Properties predicted by machine learning for materials that may not exist (not calculations)

According to ML-DFT-r2SCAN, Ca3Rh2Au4 (C2/m) has a shear modulus of 27 GPa.
At the ML-r2SCAN+U+rVV10 level, PdV2F12 (R-3) shows a shear modulus of 16 GPa.